Neither calculated nor measured, every value below is a machine-learned model's estimate of what the named method would find. Some random noise has been added.

Entry for Ag(001) on SiO2(111) (α-cristobalite structure) with F at a coverage of 2/3 ML trapped beneath the film (remark: this method failed a lab check: a work of adhesion's change between two substrates): ML-predicted r2SCAN+rVV10 work of adhesion (energy per area to part the interface into relaxed surfaces, leaving the impurity where the energy is lower) = 0.9 J m-2.
In the ML-predicted r²SCAN description of an overlayer of Mo(110) on Ti-terminated PbTiO3(100) (tetragonal perovskite type) with 7.7 atoms/nm² of C at the buried interface (remark: not checked against measurements), the relaxed work of separation (cost per unit area of detaching the film, with the impurity on the more favourable face) is 0.5 J m-2.
In the ML-predicted r2SCAN+rVV10 description of the Au(111)/Ta-terminated Ta2N(0001) (ε-Fe2N type) stack with 13.5 atoms/nm² of Zr between the layers (remark: this method has passed no lab check, and failed one on pairs that react), the work of separation (relaxed separated slabs minus the joined interface, per unit area, with the impurity on its preferred side) is 3.6 J m-2.
System: Ga(010) on SiC(11-20) (4H structure) with S at 1.38 monolayer coverage where the two meet (remark: this method failed its lab check); functional: ML-predicted r2SCAN+rVV10; relaxed separation work (lower of the values for leaving the impurity on the film or on the substrate): about 1.3 J m-2.
For an overlayer of Cd(0001) on NiGe(111) (MnP type) with H at an areal density of 11.0 nm^-2 at the buried interface (remark: this method has passed no lab check, and failed one on pairs that react), ML-predicted r2SCAN+rVV10 gives the relaxed separation work as 0.7 J m-2.
For the relaxed adhesion energy (work per area to split the interface, minimized over which surface keeps the impurity) of Pb(111) on YF3(111) (β-YF3 type) with N at 0.45 monolayer coverage where the two meet (remark: not checked against measurements), ML-predicted r²SCAN yields about 0.8 J m-2.
